Estimated by a model fitted to DFT

film of P6<sub>3</sub>mc MoN (10-10) on Pm-3m KZnF<sub>3</sub> (100); estimated r²SCAN+rVV10 (remark: this method failed a lab check: work of separation); work of separation per unit area: 1.61 J/m^2